Surrogate-model predictions for real and hypothetical materials (not simulated directly).

AlₓGa₁₋ₓAs (x = 0.25)/Al₀.₁₈₇₅Ga₀.₈₁₂₅As₀.₁₈₇₅P₀.₃₇₅Sb₀.₄₃₇₅ heterojunction, strained to Si₀.₁₈₇₅Ge₀.₈₁₂₅ (001) by ML-HSE06 + SOC (remark: this method failed a lab check) -> hole barrier from the first layer into the second -0.5 eV
InₓGa₁₋ₓP (x = 0.4375)/In₀.₀₆₂₅Al₀.₃₁₂₅Ga₀.₆₂₅P heterojunction, strained to GaAs (001) by ML-HSE06 + SOC (remark: this method failed a lab check) -> hole barrier from the first layer into the second 0.0 eV
Zn0.3125Cd0.6875Se/ZnS0.125Te0.875 on InAs(001) by ML-HSE06 + SOC (remark: this method failed a lab check) -> hole barrier from the first layer into the second -0.7 eV
In0.5625Ga0.4375P/Al0.3125Ga0.6875As on GaP(110) by ML-HSE06 + SOC (remark: this method failed a lab check) -> hole barrier from the first layer into the second -0.3 eV
Al0.1875Ga0.8125N/Mg0.3125Cd0.0625Zn0.625O on Al0.5Ga0.5N(0001) by ML-HSE06 + SOC (remark: this method failed a lab check) -> hole barrier from the first layer into the second 0.0 eV
Zn0.375Cd0.625Se/GaAs0.0625Sb0.9375 on InP(001) by ML-HSE06 + SOC (remark: this method failed a lab check) -> hole barrier from the first layer into the second -1.6 eV
Al₀.₆₂₅Ga₀.₃₇₅As₀.₅P₀.₅/AlₓGa₁₋ₓAs (x = 0.375) heterojunction, strained to InSb (001) by ML-HSE06 + SOC (remark: this method failed a lab check) -> hole barrier from the first layer into the second -0.2 eV
InₓAl₁₋ₓP (x = 0.9375)/In₀.₄₃₇₅Al₀.₅₆₂₅As₀.₇₅Sb₀.₂₅ heterojunction, strained to InP (001) by ML-HSE06 + SOC (remark: this method failed a lab check) -> hole barrier from the first layer into the second -0.5 eV
InAs₁₋ₓPₓ (x = 0.3125)/InP heterojunction, strained to GaAs (110) by ML-HSE06 + SOC (remark: this method failed a lab check) -> hole barrier from the first layer into the second 0.5 eV
GaAs₁₋ₓSbₓ (x = 0.375)/InₓAl₁₋ₓAs (x = 0.3125) heterojunction, strained to GaAs (001) by ML-HSE06 + SOC (remark: this method failed a lab check) -> hole barrier from the first layer into the second 0.8 eV
Al0.5625Ga0.4375N/Mg0.0625Cd0.25Zn0.6875O on ZnO(0001) by ML-HSE06 + SOC (remark: this method failed a lab check) -> hole barrier from the first layer into the second -0.3 eV
AlAs₁₋ₓSbₓ (x = 0.5)/AlₓGa₁₋ₓSb (x = 0.1875) heterojunction, strained to In₀.₅Ga₀.₅As (001) by ML-HSE06 + SOC (remark: this method failed a lab check) -> hole barrier from the first layer into the second -0.9 eV
InP/Zn0.4375Cd0.0625Mg0.5S0.25Se0.5Te0.25 on InP(001) by ML-HSE06 + SOC (remark: this method failed a lab check) -> hole barrier from the first layer into the second 0.4 eV
Hg₀.₀₆₂₅Zn₀.₉₃₇₅S₀.₈₁₂₅Te₀.₁₈₇₅/CdₓMg₁₋ₓS (x = 0.375) heterojunction, strained to ZnSe (001) by ML-HSE06 + SOC (remark: this method failed a lab check) -> hole barrier from the first layer into the second 1.2 eV
InN/In₀.₁₂₅Al₀.₄₃₇₅Ga₀.₄₃₇₅N heterojunction, strained to Al₀.₂₅Ga₀.₇₅N (0001) by ML-HSE06 + SOC (remark: this method failed a lab check) -> hole barrier from the first layer into the second 1.0 eV
CdTe/Al0.25Ga0.75As on MgSe0.3125Te0.6875(001) by ML-HSE06 + SOC (remark: this method failed a lab check) -> hole barrier from the first layer into the second -0.3 eV
In₀.₃₁₂₅Ga₀.₆₈₇₅As₀.₇₅Sb₀.₂₅/AlₓGa₁₋ₓAs (x = 0.25) heterojunction, strained to GaAs (001) by ML-HSE06 + SOC (remark: this method failed a lab check) -> hole barrier from the first layer into the second 0.7 eV
In₀.₁₈₇₅Al₀.₁₂₅Ga₀.₆₈₇₅As/AlₓGa₁₋ₓAs (x = 0.4375) heterojunction, strained to GaAs (001) by ML-HSE06 + SOC (remark: this method failed a lab check) -> hole barrier from the first layer into the second 0.3 eV
InAs/Zn₀.₃₇₅Cd₀.₂₅Mg₀.₃₇₅S₀.₁₂₅Se₀.₈₇₅ heterojunction, strained to Zn₀.₁₂₅Cd₀.₈₇₅Se (001) by ML-HSE06 + SOC (remark: this method failed a lab check) -> hole barrier from the first layer into the second 1.1 eV
GaAs0.9375Sb0.0625/In0.5Al0.5As0.625Sb0.375 on InP(110) by ML-HSE06 + SOC (remark: this method failed a lab check) -> hole barrier from the first layer into the second -0.1 eV
AlAs₁₋ₓSbₓ (x = 0.5625)/InAs₁₋ₓPₓ (x = 0.625) heterojunction, strained to GaAs (001) by ML-HSE06 + SOC (remark: this method failed a lab check) -> hole barrier from the first layer into the second 0.3 eV
In0.125Al0.875N/Al0.375Ga0.625N on In0.125Al0.875N(0001) by ML-HSE06 + SOC (remark: this method failed a lab check) -> hole barrier from the first layer into the second -0.2 eV
Hg₀.₅₆₂₅Zn₀.₃₁₂₅Mg₀.₁₂₅Se/AlP heterojunction, strained to GaAs (001) by ML-HSE06 + SOC (remark: this method failed a lab check) -> hole barrier from the first layer into the second 0.4 eV
In0.1875Ga0.8125As0.5625P0.4375/GaAs on GaAs(110) by ML-HSE06 + SOC (remark: this method failed a lab check) -> hole barrier from the first layer into the second -0.2 eV